ML estimates for known or invented materials.

When vanadium diboride/silicon(111), with F segregation is calculated with ML-r2SCAN meta-GGA, the interface energy is 0.48 J m-2.
We ran ML-r2SCAN meta-GGA on HfMo2/InGaP2(001) and found that its interface energy is -0.12 J m-2.
We ran ML-r2SCAN meta-GGA on ZrPt3/indium phosphide (001) and found that its interface energy is 0.81 J m-2.
We ran ML-r2SCAN meta-GGA on magnesium diboride/H-terminated diamond(111) and found that its interface energy is 0.70 J m-2.
When Pt3Si on c-BN(110) is calculated with ML-r2SCAN meta-GGA, the interface energy is 3.53 J m-2.
We ran ML-r2SCAN meta-GGA on niobium/boron phosphide (001) and found that its interface energy is 0.56 J m-2.
We ran ML-r2SCAN meta-GGA on niobium disilicide/β-Ga2O3(100) and found that its interface energy is 1.02 J m-2.
We ran ML-r2SCAN meta-GGA on PdCu3/cadmium selenide (0001) and found that its interface energy is 0.79 J m-2.
We ran ML-r2SCAN meta-GGA on yttrium dihydride/zinc oxide (0001) and found that its interface energy is -4.75 J m-2.
We ran ML-r2SCAN meta-GGA on Ni2B on ZnTe(110) and found that its interface energy is 1.46 J m-2.
We ran ML-r2SCAN meta-GGA on Cu2As on β-Ga2O3(-201) and found that its interface energy is 1.15 J m-2.
When molybdenum/4H-SiC(000-1) is calculated with ML-r2SCAN meta-GGA, the interface energy is 1.85 J m-2.
We ran ML-r2SCAN meta-GGA on ZrRh3/aluminum phosphide (001) and found that its interface energy is 0.11 J m-2.
When PdCoO2/gallium nitride (10-10) is calculated with ML-r2SCAN meta-GGA, the interface energy is -0.45 J m-2.
When ZrCr2 on 4H-SiC(000-1) is calculated with ML-r2SCAN meta-GGA, the interface energy is 0.50 J m-2.
We ran ML-r2SCAN meta-GGA on yttrium antimonide/InAlAs2(001) and found that its interface energy is 0.13 J m-2.